Machine-learning estimates, not calculations

Calculations on cubic GaAs(110)/tetragonal CuInSe₂(110) with ML-predicted r2SCAN+rVV10 yield a work of interfacial separation of 1.34 J m-2.